orthorhombic Sr4Ca2SiAg3 [P21212] by ML-r²SCAN+rVV10 → TD 184 K
orthorhombic Y8As3NSe4 [Pmma] by ML-r²SCAN+rVV10 → TD 358 K
monoclinic La3Pt2Au4 [C2/m] by ML-r2SCAN meta-GGA → TD 133 K
LaScCo10 [Pmmm] by ML-r2SCAN meta-GGA → TD 344 K